Crystal	Space group	Case	Functional	Isotopically pure κph [W/m-K]
orthorhombic Ca2O4Ti	Pbca	300 K	ML-DFT-r2SCAN	3.6